Estimates, from a fitted model

For each compound: ML-estimated thermal conductivity [W/m·K]; ML-estimated volume modulus [GPa]; ML-estimated hardness [GPa]
CaBe2Sb2 | 7.3 57 4.23
Fe₁.₉₅Mg₀.₀₅SnS₄ | 2.05 63 2.30
Ru₂GdSb₂ | 11.8 100 4.31
Ca₁.₀₀₈Mg₀.₉₈₄Mo₀.₀₀₂₅Fe₀.₀₀₂₅Mn₀.₀₀₃Si₂O₆ | 5.8 114 8.0
Fe2Si0.6Ge2.4 | 2.13 147 7.1
AgLaSCl2 | 0.65 47.3 0.97
W₂GaDyLi₄O₁₁ | 1.95 114 6.9
AgTePb₄BrO₆ | 0.61 34.4 2.02
PbHfSe3 | 0.84 34.5 1.39
Bi₀.₉₉As₀.₀₁ | 10.0 33.5 0.148
Al₂Ca₅Cl₆ | 8.5 33.7 1.75
DyTeF | 2.68 60 3.62
H3Tl | 3.28 19.0 1.11
Cu0.04Tl0.96Se | 0.410 26.4 0.60
Na5GeP3 | 1.81 29.7 2.99
Al₃Sr₆SbN₆ | 1.68 75 5.8